Machine-learning estimates, not calculations

ML-predicted hybrid DFT (HSE06) run on sinoite (Si₂N₂O), Nb-for-Si substitution next to a Zn-for-Si substitution finished: Eb for (Nb(Si)-Zn(Si)) (q = 0) from Nb(Si) (q = +1) + Zn(Si) (q = -1) (positive if bound) = 1.12 eV
ML-hybrid DFT (HSE06) run on wurtzite AlN [P63mc], As on N's site next to In on Al's site finished: Eb for (As(N)-In(Al)) (q = +2) from As(N) (q = +2) + In(Al) (q = 0) (positive if bound) = 0.23 eV
ML-estimated hybrid DFT (HSE06) run on zinc-blende GaP [F-43m], Be on Ga's site next to Fe on Ga's site finished: Eb for (Be(Ga)-Fe(Ga)) (q = -2) from Be(Ga) (q = -1) + Fe(Ga) (q = -1) (positive if bound) = -0.34 eV
surrogate hybrid DFT (HSE06) run on monoclinic HfO₂, Re-for-Hf substitution next to a K interstitial finished: Eb for EF at midgap (positive if bound) = -0.04 eV
surrogate hybrid DFT (HSE06) run on zinc-blende BN, Be-for-B substitution next to a P-for-B substitution finished: Eb for neutral pair from neutral constituents (positive if bound) = 5.15 eV
surrogate hybrid DFT (HSE06) run on 4H-SiC [P6₃mc, hexagonal], Be-for-Si substitution next to a Li interstitial finished: Eb for (Be(Si)-Liᵢ) (q = -1) from Be(Si) (q = -2) + Liᵢ (q = +1) (positive if bound) = 2.1 eV
ML-predicted hybrid DFT (HSE06) run on zinc-blende SiGe [F-43m], interstitial Li next to interstitial Li, an ordered alloy finished: Eb for EF at the CBM (positive if bound) = 0.06 eV
ML-estimated hybrid DFT (HSE06) run on beta-Si₃N₄ [P6₃/m, hexagonal], B-for-Si substitution next to a Si vacancy finished: Eb for EF at the VBM (positive if bound) = 1.69 eV
estimated hybrid DFT (HSE06) run on CdTe, Re-for-Cd substitution next to a Cd vacancy finished: Eb for EF at the VBM (positive if bound) = 0.16 eV
ML-estimated hybrid DFT (HSE06) run on m-ZrO₂, Ta-for-Zr substitution next to a W-for-Zr substitution finished: Eb for EF at midgap (positive if bound) = -0.18 eV
ML-estimated hybrid DFT (HSE06) run on Si, substitutional Pd next to interstitial Si finished: Eb for neutral pair from neutral constituents (positive if bound) = 2.47 eV
ML-hybrid DFT (HSE06) run on 2H-WSe2 [P63/mmc], In on W's site next to interstitial Cu finished: Eb for (In(W)-Cuᵢ) (q = -1) from In(W) (q = -2) + Cuᵢ (q = +1) (positive if bound) = 0.89 eV